Estimated by a model fitted to DFT

TiN(100) on top of CaO<sub>2</sub>H<sub>2</sub>(0001) by surrogate r2SCAN+rVV10 (remark: this method failed a lab check: work of separation) → ideal work of separation (W<sub>sep</sub>) 0.71 J/m2